| compound | symmetry | case | theory | remark | result |
|---|---|---|---|---|---|
| CuInO2 | #166 | La_{In} | ML-r2SCAN with HSE06 band edges | further charges may be stable | ε(+/0) − Ev 0.15 eV |
| interface between ZrRu and Si(001), with interfacial Sb | - | - | ML-r2SCAN meta-GGA | - | γ_int 0.66 J m⁻² |
| Al8Cr5Ru7Pt2Rh | #1 | - | ML-r2SCAN meta-GGA | - | Drude plasma energy ħΩ_p 2.01 eV |
| OIn2Sb(101) slab | #62 | - | ML-r2SCAN+rVV10 | - | surface energy 0.48 J m⁻² |